Calculated results with some random noise added

formula  case  functional  remark  transition level above valence band (-2/-3) [eV]
alpha-alumina  C–Zn defect pair (C_{Al}–Zn_{Al})  approximate HSE06  C_Al–Zn_Al(-3) has rearranged away from the named sites; the host may rearrange around C_Al–Zn_Al(-3)  5.8